ML-r2SCAN+rVV10 gives a dilute Rh solute in carbon (space group No. 194) a heat of solution with respect to the pure elemental solute of 5.53 eV.